Crystal; Space group; Method; Result
Y2ScInS6; R3; ML-r2SCAN meta-GGA; m* of holes parallel to the (001) plane 1.45 m0
YCuGa; P-62m, No. 189; ML-r2SCAN meta-GGA; resistivity × MFP along the best axis 11.1 ×10⁻¹⁶ Ω m²